Machine-learning estimates, not calculations

CuGaO2(01-12) on a KSmS2(0001) substrate by surrogate r2SCAN+rVV10 => work of separation 0.28 J/m²
Ni(111) in contact with fluorite-structured NiSi2(110) by surrogate r2SCAN+rVV10 (remark: this method has passed no lab check, and failed one on pairs that react) => work of separation 4.08 J/m²
Al3Sc(111) in contact with TiO2-terminated cubic perovskite-structured BaTiO3(001) by surrogate r2SCAN+rVV10 (remark: this method failed a lab check: a work of adhesion's change between two substrates) => work of separation 1.81 J/m²
BaPd(111) on a ScGe2(010) substrate by surrogate r2SCAN+rVV10 => work of separation 1.99 J/m²
Pnnm PtO2(010) on F-43m GaAs(110) by surrogate r2SCAN+rVV10 => work of separation 2.14 J/m²
P-3m1 NiTe2(0001) on C2/c GdNbO4(110) by surrogate r2SCAN+rVV10 (remark: this method failed a lab check: work of separation) => work of separation 0.4 J/m²
Sc(0001) on Ni2Si(101) (Co2Si structure) by surrogate r2SCAN+rVV10 (remark: this method has passed no lab check, and failed one on pairs that react) => work of separation 4.01 J/m²
BaZnOS(010) on a Cu3TaTe4(100) substrate by surrogate r2SCAN+rVV10 => work of separation 0.49 J/m²
I41md NbP(001) on Pm-3n Mo3Ga(100) by surrogate r2SCAN+rVV10 => work of separation 4.92 J/m²
FeRh(100) on a Ni3Sn4(100) substrate by surrogate r2SCAN+rVV10 => work of separation 3.77 J/m²
P63/mmc Nb2AlC(0001) on Fm-3m Rb2PtCl6(111) by surrogate r2SCAN+rVV10 (remark: this method failed a lab check: work of separation) => work of separation 2.12 J/m²
NbRu(101) on a Sc2C(10-10) substrate by surrogate r2SCAN+rVV10 => work of separation 2.9 J/m²
CaI2(0001) on a ZnSe(111)B substrate by surrogate r2SCAN+rVV10 => work of separation 0.22 J/m²
Fm-3m SrSe(100) on C2/c Li3TaO4(001) by surrogate r2SCAN+rVV10 => work of separation 0.78 J/m²
Ca2Si(001) on a BaCl2(001) substrate by surrogate r2SCAN+rVV10 => work of separation 0.99 J/m²
Ca4As2O(001) on a CuInO2(01-12) substrate by surrogate r2SCAN+rVV10 => work of separation 1.09 J/m²
SnO2(101) on a Rb2O(111) substrate by surrogate r2SCAN+rVV10 => work of separation 0.79 J/m²
Pna21 CdP2(010) on P-1 HfZrO4(101) [baddeleyite (-101)] by surrogate r2SCAN+rVV10 => work of separation 0.73 J/m²
CsCl(110) on a Nd2S3(101) substrate by surrogate r2SCAN+rVV10 => work of separation 0.52 J/m²
TaS3(10-2) on a PbTe(100) substrate by surrogate r2SCAN+rVV10 (remark: this method failed a lab check: work of separation) => work of separation 0.23 J/m²
Fm-3m LaSe(100) on Fm-3m ZrO2(110) by surrogate r2SCAN+rVV10 (remark: this method failed a lab check: work of separation) => work of separation 1.24 J/m²
Nb(110) in contact with B-type pentoxide-structured Ta2O5(100) by surrogate r2SCAN+rVV10 (remark: this method failed a lab check: a work of adhesion's change between two substrates) => work of separation 2.15 J/m²
CaPdF6(01-12) on a Ge2ON2(110) substrate by surrogate r2SCAN+rVV10 => work of separation 1.08 J/m²
K2Te(111) on a Ca3VN3(010) substrate by surrogate r2SCAN+rVV10 => work of separation 0.45 J/m²